Estimates for ideal, clean interfaces

At the ML-estimated r²SCAN+rVV10 level, Pd(110) deposited on Nb3S4(10-10) shows an interfacial work of separation of 2.3 J m⁻².
At the ML-estimated r²SCAN+rVV10 level, PrCd(111) deposited on SrCl2(111) (remark: this method failed a lab check: work of separation) shows an interfacial work of separation of 0.3 J m⁻².
According to ML-estimated r²SCAN+rVV10, Bi2Al4O9(001) deposited on tetragonal BaTiO3(100) has an interfacial work of separation of 1 J m⁻².
According to ML-estimated r²SCAN+rVV10, Mo2C(010) deposited on Ti2GaC(0001) has an interfacial work of separation of 4.8 J m⁻².